# Properties predicted by machine learning for known or invented materials (not calculations)

With ML-DFT-r2SCAN, we obtain for Zr6Ta2Te7 (Fm-3m) a bulk modulus of 80 GPa.
With ML-DFT-r2SCAN, we obtain for orthorhombic YCrCoSi<sub>2</sub> (Cmme, #67) a bulk modulus of 122 GPa.
Calculations on a ML tungsten disulfide channel with a strontium oxide dielectric with ML-r²SCAN with hybrid band edges (remark: a learned potential made the glass; this method failed a lab check) yield an electron barrier of 2.51 eV.
Calculations on tetragonal Ce<sub>3</sub>Hf<sub>6</sub>Al<sub>5</sub>Ga<sub>4</sub>Ru<sub>9</sub> (P4/mmm, #123) with ML-DFT-r2SCAN yield a plasma frequency of 1.74 eV.
With ML-r²SCAN+rVV10, we obtain for ML bismuth oxyiodide on a vanadium ditelluride electrode a unrelaxed work of separation of 0.23 J/m².
Calculations on La<sub>2</sub>O<sub>3</sub>-SiO<sub>2</sub> glass (27.6 mol% SiO<sub>2</sub>, balance La<sub>2</sub>O<sub>3</sub>) with ML-r²SCAN+rVV10 (remark: a learned potential made the glass) yield a formation energy of -3.62 eV/atom.
Calculations on orthorhombic AuScTe<sub>3</sub>(210) surface (Pnma, #62) with ML-DFT-r2SCAN yield a surface energy of 0.24 J/m².
With ML-DFT-r2SCAN, we obtain for Ce2ZnSi3 (Fmmm) a plasma frequency of 2.08 eV.
Calculations on triclinic Li<sub>2</sub>Sn<sub>3</sub>(BO<sub>3</sub>)<sub>3</sub> (P1, #1) with ML-r²SCAN+U yield a shear modulus of 25.9 GPa.
With ML-HSE06 with spin–orbit coupling, we obtain for AlSb/In0.5Al0.5As0.5Sb0.5 on In0.25Al0.75Sb(001) (remark: this method failed a lab check) a hole barrier from the first layer into the second of -0.01 eV.
With ML-DFT-HSE06, we obtain for a Ni dopant on a Li site in monoclinic KLiMgTe<sub>2</sub> (P2/m, #10) (remark: further charges may be stable) a transition level above valence band (+1/0) of 1.11 eV.
With ML-r²SCAN with HSE06's shift, we obtain for Hf<sub>0.76</sub>B<sub>0.17</sub>Al<sub>0.07</sub>O<sub>1.21</sub>N<sub>0.45</sub> glass (remark: a learned potential made the glass; this method failed a lab check) a predicted Tauc gap of 3.93 eV.
With ML-DFT-r2SCAN, we obtain for orthorhombic Sr<sub>2</sub>Ni(001) surface (Pnma, #62) a work function of 2.51 eV.
With ML-r²SCAN+rVV10 with HSE06 band edges, we obtain for Cmcm TlI(111) on F-43m CdS(110) a valence offset (film less substrate) of 0.42 eV.
With ML-DFT-r2SCAN, we obtain for monoclinic ordered Cs<sub>0.5</sub>Li<sub>1.5</sub>S<sub>5</sub>(010) surface (P2<sub>1</sub>/c, #14) an ionization energy of 4.92 eV.
Calculations on tetragonal Fe<sub>2</sub>TeO<sub>6</sub>(100) surface (P4<sub>2</sub>/mnm, #136) (from the bulk band edges) with ML-DFT-HSE06 yield an ionization energy of 9.19 eV.